Estimated by a model fitted to DFT

{"formula": "Cr(110) on ZrSi(210) (FeB structure)", "xc": "estimated r²SCAN+rVV10", "remark": "this method has passed no lab check, and failed one on pairs that react", "work of interfacial separation per unit area [J/m2]": 3.41}
{"formula": "Nb (100) (Im-3m) covered by Pd5B2 (201) (C2/c)", "xc": "estimated r²SCAN+rVV10", "interface separation energy [J/m2]": 4.09}
{"formula": "P213 PdGa(111) on Pnnm FeAs2(001)", "xc": "estimated r²SCAN+rVV10", "remark": "this method failed a lab check: work of separation", "interface separation energy [J/m2]": 2.52}
{"formula": "ZnS (110) (F-43m) covered by MoP (10-10) (P-6m2)", "xc": "estimated r²SCAN+rVV10", "remark": "this method failed a lab check: work of separation", "interface separation energy [J/m2]": 0.71}
{"formula": "F-43m NiMnSb(111) on P63/mcm Sc5Si3(0001)", "xc": "estimated r²SCAN+rVV10", "interface separation energy [J/m2]": 2.82}
{"formula": "Zn (0001)–SnO2 (100) (rutile structure) interface", "xc": "estimated r²SCAN+rVV10", "remark": "this method failed a lab check: a work of adhesion's change between two substrates", "work of interfacial separation per unit area [J/m2]": 0.85}
{"formula": "YAg (110) (Pm-3m) covered by Ta5N6 (10-10) (P6_3/mcm)", "xc": "estimated r²SCAN+rVV10", "interface separation energy [J/m2]": 3.19}
{"formula": "Mg2Si (110) (Fm-3m) covered by CuInS2 (110) (I-42d)", "xc": "estimated r²SCAN+rVV10", "interface separation energy [J/m2]": 1.12}
{"formula": "Os (0001)–Ti-terminated Ti3AlC2 (0001) (312 MAX structure) interface", "xc": "estimated r²SCAN+rVV10", "remark": "this method has passed no lab check, and failed one on pairs that react", "work of interfacial separation per unit area [J/m2]": 5.66}
{"formula": "MgAs4 (100) (P4_12_12) covered by YGe3 (010) (Cmcm)", "xc": "estimated r²SCAN+rVV10", "remark": "this method failed a lab check: work of separation", "interface separation energy [J/m2]": 1.73}
{"formula": "Ca4Bi2O (001) (I4/mmm) covered by BaTe2 (112) (I4/mcm)", "xc": "estimated r²SCAN+rVV10", "interface separation energy [J/m2]": 0.49}
{"formula": "AlSb (100) (F-43m) covered by CdZnTe2 (112) (P-4m2) [zincblende (110)]", "xc": "estimated r²SCAN+rVV10", "interface separation energy [J/m2]": 0.81}
{"formula": "Nb4AlC3 (0001) (P6_3/mmc) covered by TaIrTe4 (001) (Pmn2_1)", "xc": "estimated r²SCAN+rVV10", "interface separation energy [J/m2]": 1.68}
{"formula": "Cmmm Ta5B6(010) on I-42m Zr3GeO8(001)", "xc": "estimated r²SCAN+rVV10", "remark": "this method failed a lab check: work of separation", "interface separation energy [J/m2]": 1.64}
{"formula": "Cu (001)–Nb2O5 (100) (B-type pentoxide structure) interface", "xc": "estimated r²SCAN+rVV10", "remark": "this method failed a lab check: a work of adhesion's change between two substrates", "work of interfacial separation per unit area [J/m2]": 1.13}
{"formula": "P6/mmm AlB2(10-11) on Fd-3m C(110)", "xc": "estimated r²SCAN+rVV10", "remark": "this method failed a lab check: work of separation", "interface separation energy [J/m2]": 4.04}